Estimated by a model fitted to DFT

## rutile-type SnO2(101) with an Ir(111) overlayer
ML-estimated r2SCAN+rVV10 results
remark: this method failed a lab check: a work of adhesion's change between two substrates
ideal work of separation (W_sep): 2 J m-2

## cubic SrS(100) on top of orthorhombic Sr3P4(100)
ML-estimated r2SCAN+rVV10 results
separation work: 0.5 J m-2

## Fd-3m YPt2(111) on R-3m Bi2Se3(0001)
ML-estimated r2SCAN+rVV10 results
remark: this method failed a lab check: work of separation
separation work: 2 J m-2

## tetragonal PtS(101) on top of orthorhombic RuP2(001)
ML-estimated r2SCAN+rVV10 results
separation work: 1.9 J m-2

## rhombohedral NaHF2(11-20) on top of orthorhombic TaVO5(101)
ML-estimated r2SCAN+rVV10 results
separation work: 0.8 J m-2

## cubic Nb(111) on top of tetragonal SnO2(100)
ML-estimated r2SCAN+rVV10 results
remark: this method failed a lab check: work of separation
separation work: 4.2 J m-2

## fluorite-type CoSi2(110) with a Pt(001) overlayer
ML-estimated r2SCAN+rVV10 results
remark: this method has passed no lab check, and failed one on pairs that react
ideal work of separation (W_sep): 4.7 J m-2

## cubic Bi2Ir2O7(100) on top of cubic Mo(100)
ML-estimated r2SCAN+rVV10 results
separation work: 4 J m-2

## P31c Si3N4(10-10) on Fm-3m CaF2(110)
ML-estimated r2SCAN+rVV10 results
separation work: 1.8 J m-2

## orthorhombic Pd3Te2(021) on top of cubic Nb(100)
ML-estimated r2SCAN+rVV10 results
separation work: 4 J m-2

## cubic Nb3Au(110) on top of cubic HfMo2(100)
ML-estimated r2SCAN+rVV10 results
separation work: 5 J m-2

## orthorhombic SrNbO3(100) on top of tetragonal Cr5B3(001)
ML-estimated r2SCAN+rVV10 results
separation work: 3 J m-2

## P63/mmc Tl(10-10) on P4/n SrBr2(110)
ML-estimated r2SCAN+rVV10 results
remark: this method failed a lab check: work of separation
separation work: 0.3 J m-2

## hexagonal Zr3Al3C5(0001) on top of tetragonal AlInAs2(112) [zincblende (110)]
ML-estimated r2SCAN+rVV10 results
remark: this method failed a lab check: work of separation
separation work: 1.7 J m-2

## Im-3m Fe(110) on I4/mcm Mo5Si3(101)
ML-estimated r2SCAN+rVV10 results
separation work: 4.8 J m-2

## monoclinic AlNbO4(110) on top of cubic ZnS(110)
ML-estimated r2SCAN+rVV10 results
separation work: 0.7 J m-2

## tetragonal Hf3Ge2(110) on top of cubic Pd(111)
ML-estimated r2SCAN+rVV10 results
separation work: 4.7 J m-2

## Fd-3m LuRh2(111) on Fm-3m K2Te(111)
ML-estimated r2SCAN+rVV10 results
remark: this method failed a lab check: work of separation
separation work: 0.8 J m-2

## cubic PtAl(111) on top of trigonal Ba5Nb4O15(0001)
ML-estimated r2SCAN+rVV10 results
remark: this method failed a lab check: work of separation
separation work: 1.1 J m-2

## tetragonal Mo5Si3(110) on top of cubic SrMg(110)
ML-estimated r2SCAN+rVV10 results
separation work: 2.2 J m-2

## orthorhombic BaPd(010) on top of cubic Co2MnAl(100)
ML-estimated r2SCAN+rVV10 results
separation work: 1.8 J m-2

## P63/mmc Nb2GaC(0001) on P63/mcm Y5Si3(0001)
ML-estimated r2SCAN+rVV10 results
separation work: 3.4 J m-2

## P63/mmc BaAgSb(0001) on P-3m1 Ho2O2Se(0001)
ML-estimated r2SCAN+rVV10 results
separation work: 0.4 J m-2

## cubic Li2Te(111) on top of tetragonal AlInP2(001) [zincblende (100)]
ML-estimated r2SCAN+rVV10 results
separation work: 0.7 J m-2

## cubic Ir3Ge7(110) on top of cubic IrAs3(110)
ML-estimated r2SCAN+rVV10 results
remark: this method failed a lab check: work of separation
separation work: 2.3 J m-2

## Pm-3m NbIr3(111) on Fm-3m Ni(100)
ML-estimated r2SCAN+rVV10 results
separation work: 4.8 J m-2

## monoclinic Ni3Sn4(100) on top of cubic LaH2(111)
ML-estimated r2SCAN+rVV10 results
separation work: 2.2 J m-2

## hexagonal LiO(0001) on top of orthorhombic Ag2SeO4(001)
ML-estimated r2SCAN+rVV10 results
separation work: 0.8 J m-2

## cubic Ge(111) on top of trigonal Nd2O2S(0001)
ML-estimated r2SCAN+rVV10 results
separation work: 0.8 J m-2

## rhombohedral CaCN2(01-12) on top of tetragonal Ba2HfS4(001)
ML-estimated r2SCAN+rVV10 results
separation work: 0.5 J m-2

## trigonal Ti2O(0001) on top of orthorhombic Mg2SiO4(100)
ML-estimated r2SCAN+rVV10 results
remark: this method failed a lab check: work of separation
separation work: 1.5 J m-2

## cubic FeRh(100) on top of tetragonal TiAl(110)
ML-estimated r2SCAN+rVV10 results
separation work: 3.7 J m-2